Estimated by a model fitted to DFT

Calculations on Ta₅Ge₃ (110)/Ag (111) with estimated r2SCAN+rVV10 yield an ideal work of separation of 2.68 J m⁻².
With estimated r2SCAN+rVV10, we obtain for PtSn₂ (110)/BaSnO₃ (110) (remark: this method failed a lab check: work of separation) an ideal work of separation of 1.14 J m⁻².
Calculations on R-3m PtTe(0001) on P-31m Ta2N(0001) with estimated r2SCAN+rVV10 yield an ideal work of separation of 2.41 J m⁻².
Calculations on ThN (100)/RbCl (100) with estimated r2SCAN+rVV10 (remark: this method failed a lab check: work of separation) yield an ideal work of separation of 0.34 J m⁻².
With estimated r2SCAN+rVV10, we obtain for Ni (100)/BaAg₅ (112̄1) an ideal work of separation of 2.55 J m⁻².
Calculations on TaGe₂ (0001)/Cu (100) with estimated r2SCAN+rVV10 yield an ideal work of separation of 3.22 J m⁻².
With estimated r2SCAN+rVV10, we obtain for In (110)/GaPO₄ (101̄2) (remark: this method failed a lab check: work of separation) an ideal work of separation of 1.18 J m⁻².
Calculations on K₃Sb (0001)/cubic CdS (110) with estimated r2SCAN+rVV10 yield an ideal work of separation of 0.43 J m⁻².
With estimated r2SCAN+rVV10, we obtain for NdHg (110)/Mg₂Ge (110) (remark: this method failed a lab check: work of separation) an ideal work of separation of 1.58 J m⁻².
With estimated r2SCAN+rVV10, we obtain for LaNbO₄ (221̄)/CdBr₂ (0001) [4H polytype] an ideal work of separation of 0.44 J m⁻².
With estimated r2SCAN+rVV10, we obtain for TiRu (100)/Tl₂PtCl₆ (100) (remark: this method failed a lab check: work of separation) an ideal work of separation of 2.65 J m⁻².
Calculations on P-43m Cu3VS4(110) on Pnma Ca3SiO(001) with estimated r2SCAN+rVV10 yield an ideal work of separation of 1.63 J m⁻².
With estimated r2SCAN+rVV10, we obtain for Be(0001) on TiSi(110) (FeB structure) (remark: this method has passed no lab check, and failed one on pairs that react) an ideal work of separation of 2.46 J m⁻².
Calculations on Cmcm BaPdS2(010) on P212121 BaGeO3(001) with estimated r2SCAN+rVV10 yield an ideal work of separation of 0.79 J m⁻².
With estimated r2SCAN+rVV10, we obtain for P-6m2 NbN(10-10) on Fm-3m Ni(100) an ideal work of separation of 3.34 J m⁻².
With estimated r2SCAN+rVV10, we obtain for I4/mmm K2MgH4(001) on Fd-3m Si(100) an ideal work of separation of 1.12 J m⁻².
Calculations on P6222 TaGe2(0001) on Cmce Ga(100) with estimated r2SCAN+rVV10 yield an ideal work of separation of 2 J m⁻².
Calculations on RuAl (100)/MoGe₂ (001) with estimated r2SCAN+rVV10 yield an ideal work of separation of 5.5 J m⁻².
Calculations on HfRu (111)/CoAl (110) with estimated r2SCAN+rVV10 yield an ideal work of separation of 4.26 J m⁻².
With estimated r2SCAN+rVV10, we obtain for MoGe₂ (001)/MoP (101̄1) an ideal work of separation of 3.51 J m⁻².
Calculations on Ac (100)/Ru (0001) with estimated r2SCAN+rVV10 yield an ideal work of separation of 3.13 J m⁻².
With estimated r2SCAN+rVV10, we obtain for ZnO (101̄0)/monoclinic BiVO₄ (110) an ideal work of separation of 1 J m⁻².
With estimated r2SCAN+rVV10, we obtain for Sr₂Nb₂O₇ (010)/SmSI (0001) an ideal work of separation of 0.27 J m⁻².
Calculations on Pnma Ni2Si(001) on Fm-3m PaN(100) with estimated r2SCAN+rVV10 yield an ideal work of separation of 2.98 J m⁻².